According to ML-r2SCAN+rVV10, Pt3Sn(111) bonded to ZrO2(101) (tetragonal zirconia type) (remark: this method failed a lab check) has an interfacial cleavage energy of 0.97 J/m^2.
At the ML model of a dielectric-dependent hybrid + SOC level, the K0.5Ag0.5TaO3–YGa0.25Lu0.75O3 heterointerface, pseudomorphic on KNbO3(001) (remark: this method failed a lab check) shows a CBO (YGa0.25Lu0.75O3 relative to K0.5Ag0.5TaO3) of 2.58 eV.
According to ML-r2SCAN+rVV10 with HSE06 band edges, ML GaTe in contact with Ag(111) (remark: this method failed a lab check) has an n-type Schottky barrier height of 0.42 eV.
At the ML-HSE06 level, BiCuNiO4 (Imma) shows a predicted band gap of 0.09 eV.
According to ML-r2SCAN, a CaSi2 contact to InP(001) has an interface energy E_int of -0.43 J/m^2.
According to ML-HSE06 + SOC, Zn0.5625Cd0.4375Se/InP on In0.25Ga0.75As(001) (remark: this method failed a lab check) has a VBO (Zn0.5625Cd0.4375Se relative to InP) of -0.39 eV.
At the ML-B3LYP level, AcLaScN3 (#58) shows a static dielectric constant of 47.4.
At the ML-HSE06 + SOC level, Ge/Hg0.375Zn0.3125Cd0.3125S on ZnSe(001) (remark: this method failed a lab check) shows a VBO (Ge relative to Hg0.375Zn0.3125Cd0.3125S) of 1.51 eV.
According to ML-r2SCAN+U, MnO(PO4) (#15) has a bulk modulus B0 of 94 GPa.
According to an ML model of the study of adsorption in HSE06+D4 (starting from r2SCAN's structures), the (001) facet of ScMg3In4 (#139) has a ΔE_ads(CO) at the HSE06-D4 level of -0.96 eV.
At the ML-r2SCAN+rVV10 level, amorphous Si77Pd19Y4 oxynitride with 25% N (remark: a learned potential made the glass) shows a modulus of elasticity of 98 GPa.
According to ML-r2SCAN with hybrid band edges, amorphous Ho0.7Ti0.3O1.65 on GaN (remark: a learned potential made the glass; this method failed a lab check; 4f levels left out) has a conduction-band offset ΔEc (Ho0.7Ti0.3O1.65 relative to GaN) of 1.32 eV.
At the ML-HSE06 level, Ca2LaInO (P4/mmm) shows a predicted band gap of 0.00 eV.
At the ML-HSE06 + SOC level, the GaAsSb (Sb fraction 0.75)–In0.5625Al0.125Ga0.3125As heterointerface, pseudomorphic on AlAs0.875Sb0.125(110) (remark: this method failed a lab check) shows a CBO (In0.5625Al0.125Ga0.3125As relative to GaAs0.25Sb0.75) of -0.33 eV.
According to ML-r2SCAN+rVV10 with HSE06 band edges, Sn(100) bonded to B-type pentoxide-type Ta2O5(100) has an n-type Schottky barrier height of 0.47 eV.
At the ML model of a dielectric-dependent hybrid + SOC level, the β-(In0.125Ga0.875)2O3–β-AlGaO3 heterointerface, pseudomorphic on β-AlGaO3(−201) (remark: this method failed a lab check) shows a CBO (β-AlGaO3 relative to β-In0.25Ga1.75O3) of 1.00 eV.
At the ML-r2SCAN+rVV10 with HSE06 band edges level, NaCl(100) on a Ba2SnO4(001) substrate shows a VBO (NaCl relative to Ba2SnO4) of -1.34 eV.
According to ML-r2SCAN+U, with HSE06's ε∞, KCaGdMo3O12 (#5) has a static dielectric constant of 10.5.
According to ML-r2SCAN, O in Al at 500 K has an intergranular segregation free energy of -0.34 eV.
At the ML-r2SCAN level, LaNiRh2B (#123) shows an ωp of 2.45 eV.
At the ML-PBEsol level, C3Bi2Se2 (#12) shows an E_form of -0.02 eV atom⁻¹.
At the ML-r2SCAN+rVV10 level, amorphous B68Si32 at 2.061 g/cm³ (remark: a learned potential made the glass) shows a modulus of elasticity of 151 GPa.
According to ML-r2SCAN, Mg4Zn7HgSe12 (#43) has a rigidity modulus of 23.0 GPa.
At the ML-r2SCAN with HSE06 band edges level, a Nb substitutional on Ti (Nb_Ti) in lead titanate (PbTiO3) (#99) (remark: further charges may be stable) shows a trap level Et − Ev (0/+) of 2.63 eV.